# Values estimated by a neural network for known or invented materials

1. P4/nmm ThOSe(001) on I4/mmm Ba2PbO4(001): ML-r²SCAN+rVV10 with HSE06 band edges conduction band offset ΔEc (positive if lower in the substrate) -1.21 eV
2. Cs2Hf(IO3)6 (R-3), at a temperature of 300 K: ML-r²SCAN wave-like tunneling share of κL in percent 28.7
3. Ca2Mg4RuPd (Amm2): ML-r²SCAN volume-specific absorption cross-section σ_abs/V of a small sphere in H₂O (400–700 nm) 24.7 μm²/μm³
4. Mg2GeSnO6 (P1): ML-r²SCAN elastic modulus 253 GPa
5. CaVO3 (Pnma), at a temperature of 300 K: ML-r²SCAN+U volumetric specific heat at constant volume 3.00 MJ/(m³ K)
6. LuYO2S (P3m1), antisite yttrium on the lutetium sublattice (YLu), in the growth limit that most favours this defect: ML-r²SCAN with HSE06 band edges (remark: further charges may be stable) charge-state 0 formation energy (EF at the VB maximum) -0.09 eV
7. Sc5Nb4CS11 (P2/c): ML-r²SCAN transverse elastic wave velocity vt 3.68 km/s
8. cubic AuZn(110)/rhombohedral RbYS2(0001) contact: ML-r²SCAN+rVV10 with HSE06 band edges (remark: this method failed a lab check) barrier height ΦBp 0.22 eV
9. Cs2ZnGeS4 (Fddd): ML-r²SCAN + SOC SOC-induced conduction-band spin splitting 0.0 meV
10. Ho2GeO5 (P21/c), at a temperature of 300 K: ML-r²SCAN median phonon lifetime (heat-carrying modes) 10.4 ps
11. BaCa2NiSi2O8 (P-3m1): ML-r²SCAN mean polar LO phonon energy 55.7 meV
12. V3Fe15WAu6 (I-4): ML-r²SCAN unscreened free-carrier plasma energy ħω_p 3.10 eV
13. Co2NbWS6 (P63/mmc): ML-r²SCAN+rVV10 highest magnetic moment on any atom 2.01 Bohr magnetons
14. Y2CoNi9 (Immm): ML-r²SCAN crystallographic density Dx 8.04 g/cm³
15. Sr6Te3Se2S (C2/m): ML-r²SCAN+rVV10 upper limit of the phonon spectrum 220 cm^-1
16. Na2CuAsS3 (P-1): ML-r²SCAN largest gap in the vibrational density of states (VDOS) 30 cm^-1